crystal & space group & system & method & remark & result \\
\hline
TiO2-ended cubic perovskite-structured BaTiO₃(001)/Ni(111) interface & - & - & ML-r²SCAN+rVV10 & this method failed a lab check & ideal work of separation 1.78 J/m^2 \\
CaLaAuSi3 & Fmmm & - & ML-r2SCAN & - & predicted bandgap energy 0.00 eV \\
triclinic ordered Cs₀.₅Li₀.₅PbCl₃ & No. 1 & - & ML-r²SCAN+rVV10 & - & G 6.7 GPa \\
TaBa2InN4 & P21/m & In vacancy, in the growth that favours it most & ML-r²SCAN with HSE06 band edges & further charges may be stable & ΔH_f (E_F = E_VBM + E_g/2) 3.65 eV \\